Learned estimates of DFT results (not calculations):

[ML-r2SCAN] barium hafnium magnesium oxide (Ba9HfMgO12) [P3121, trigonal], 300 K: lattice component of thermal diffusivity = 0.77 mm²/s
[ML-r2SCAN] Sc2C2O3 [I4/mmm, tetragonal]: cohesive energy per atom = 6.73 eV per atom
[ML-r2SCAN] LaYMg2 [P4/mmm]: vibrational contribution to the free energy at 100 K = 19.2 meV atom⁻¹
[ML-r2SCAN+rVV10] zinc gallium telluride (ZnGa2Te4) [Aem2, orthorhombic]: Young's modulus (Y) = 52 GPa